Formula & Symmetry & Method & Solar absorptance of an opaque sample [%] \\
\hline
Y$_{3}$GaN & Pm$\bar{3}$m, #221 & ML-r2SCAN+rVV10 & 50.3 \\
Zr$_{16}$Ir$_{3}$Pt$_{3}$RhAu & P4/mmm, #123 & ML-r2SCAN & 39.3 \\
VNi8As2 & Immm & ML-r2SCAN & 37.0 \\
Sc$_{4}$CoAg & P4/mmm, #123 & ML-r2SCAN & 46.1 \\
Sc$_{8}$Fe$_{3}$Co$_{3}$Pt$_{2}$ & R$\bar{3}$m, #166 & ML-r2SCAN & 45.5 \\
Ba2AgGe2Si & Fmmm & ML-r2SCAN & 57.7 \\
YMg2Zn2Ga5 & Pm & ML-r2SCAN & 30.3 \\
Y3Cr4Ge2Si2 & Immm & ML-r2SCAN & 52.3 \\
Cu$_{2}$NiSe$_{6}$ & P$\bar{3}$1m, #162 & ML-r2SCAN+rVV10 & 31.8 \\
ruthenium(VI) oxide & P6$_{3}$22, #182 & ML-r2SCAN & 41.5 \\
Au2Bi & I4/mmm & ML-r2SCAN & 28.5 \\
Pd$_{5}$AuZn$_{6}$ & Cmmm, #65 & ML-r2SCAN & 29.3 \\
BaPd2Al & R-3m & ML-r2SCAN & 38.8 \\
Ca$_{3}$LaB$_{24}$ & P4/mmm, #123 & ML-r2SCAN & 66.3 \\
MgAg2SnAs & P4/nmm & ML-r2SCAN & 40.0 \\
Pr$_{2}$Ni$_{3}$B$_{6}$ & P$\bar{6}$2m, #189 & ML-r2SCAN & 44.9 \\